Crystal  Symmetry  Case  Functional  Remark  Result
Ca$_3$Pt$_8$Ga  R3m  -  ML-DFT (r2SCAN)  -  plasma frequency 3.87 eV
Sc(TiO$_3$)F  P2$_1$/m  (010) slab, from the bulk band edges  ML-DFT (r2SCAN)  -  ionization energy 7.76 eV
AgIr on amorphous HfO2 with 2 O/nm² between them  -  -  ML-DFT (r2SCAN)  a learned potential made the glass; this method failed a lab check  effective work function 4.83 eV
PbMg$_{15}$Te$_{16}$  P-4m2  at 300 kelvin  ML-DFT (r2SCAN)  -  isotopically pure lattice thermal conductivity 4.6 W/(m K)
Ca$_3$GeB$_2$N$_5$  Cm  -  ML-DFT (r2SCAN)  -  estimated band gap 1.31 eV
Ba6As3P  P2/m  (100) surface, from the bulk band edges  ML-r²SCAN+rVV10  -  ionization energy 2.91 eV
CdGaAlTe4  I-4  -  ML-r²SCAN+rVV10  -  static dielectric constant 10.7
β-Al$_{1.25}$In$_{0.25}$Ga$_{0.5}$O$_3$–β-Al$_{0.5}$In$_{0.25}$Ga$_{1.25}$O$_3$ heterointerface (substrate: β-AlGaO$_3$(010))  -  -  an ML model of a dielectric-dependent hybrid+SOC  this method failed a lab check  electron barrier from the first layer into the second -0.55 eV
PtSiO4  P2/m  temperature: 300  ML-DFT (r2SCAN)  -  mean lattice thermal conductivity with one isotope of each element at 300 K by the Boltzmann equation in r2SCAN 48 W/(m K)
AgBiO2  R-3m  interstitial Bi, in the growth that favours it most  ML-r²SCAN with HSE06 band edges  further charges may be stable  formation energy with Fermi level in mid gap 3.29 eV
WMoSe$_2$S$_2$  Pm  -  ML-hybrid DFT (HSE06)  -  estimated band gap 1.32 eV
LaScSe3  Pnma  Sc and La on each other's sites, charge: 0  ML-DFT (r2SCAN)  -  energy to exchange two nearby atoms 2.34 eV
lithium hexafluoroarsenate (LiAsF$_6$)  R-3  C$_\text{As}$  ML-r²SCAN with HSE06 band edges  further charges may be stable  transition level above valence band (0/-1) 4.15 eV
Sr$_2$CaFe$_4$B$_2$O$_6$  I4$_1$/amd  V$_\text{Fe}$[0], Fe-rich  ML-DFT (r2SCAN)  -  formation energy 0.48 eV
Sr$_2$O(SO$_4$)  C2/m  (001) slab  ML-DFT (r2SCAN)  -  ionization energy 5.72 eV
amorphous 82Al$_2$O$_3$-18B$_2$O$_3$ (mol%)  -  -  ML-r²SCAN with HSE06's shift  a learned potential made the glass; this method failed a lab check  estimated Tauc gap 5.90 eV
TaAu$_2$  Cmcm  -  ML-r²SCAN+rVV10  -  shear modulus 66 GPa
MgCd$_2$As$_2$  I4$_1$/acd  -  ML-hybrid DFT (HSE06)  -  estimated band gap 0.83 eV
ZnS$_{0.3125}$Se$_{0.5}$Te$_{0.1875}$–GaAs$_{0.25}$P$_{0.75}$ heterointerface (substrate: GaP(001))  -  -  ML-HSE06+SOC  this method failed a lab check  hole barrier from the first layer into the second -0.18 eV
FNi$_4$  I4/m  (310) slab  ML-DFT (r2SCAN)  -  surface energy 1.33 J/m²
K$_{0.5}$Ag$_{0.5}$TaO$_3$–barium stannate heterointerface (substrate: Sr$_{0.5}$Pb$_{0.5}$HfO$_3$(001))  -  -  an ML model of a dielectric-dependent hybrid+SOC  this method failed a lab check  hole barrier from the first layer into the second 0.65 eV
MgIn2O4  Pnma  -  ML-DFT (r2SCAN)  -  hole mass 2.87 m_e
Fd-3m LiZn(111) on P6/mmm NdGa2(0001)  -  -  ML-r²SCAN+rVV10  this method failed a lab check  work of separation 2.03 J/m²
platinum(110) [Fm-3m] on BaMg$_2$As$_2$(0001) [P-3m1]  -  -  ML-r²SCAN+rVV10 with HSE06 band edges  this method failed a lab check  electron barrier 0.66 eV
CrCa on a-ZrO$_2$  -  -  ML-DFT (r2SCAN)  a learned potential made the glass  unrelaxed work of separation 3.28 J/m²
Y$_8$BSe$_4$S$_3$  R-3m  -  ML-r²SCAN+rVV10  -  shear modulus 56 GPa
FeTaO4  C2/m  (001) surface  ML-DFT (r2SCAN)  -  surface energy 0.77 J/m²
Y3ONS2  C2/m  C on N's site, in the growth that favours it most  ML-r²SCAN with HSE06 band edges  further charges may be stable  formation energy with Fermi level in mid gap 2.18 eV
amorphous Dy0.7Hf0.3O1.65 on GaN  -  -  ML-r²SCAN with hybrid band edges  a learned potential made the glass; this method failed a lab check; 4f levels left out  electron barrier 1.53 eV
SrYb$_4$Ge$_5$O$_{17}$  P2$_1$/m  -  ML-DFT (r2SCAN)  -  hole mass 16.8 m_e
Nb$_2$V$_2$C$_3$  C2/m  -  ML-DFT (r2SCAN)  -  mean linear thermal expansion at 300 K 5.3 ppm/K
two-layer WCu$_2$Te$_4$ slab  -  -  ML-r²SCAN+rVV10  this method failed a lab check  work of separation 0.338 J/m²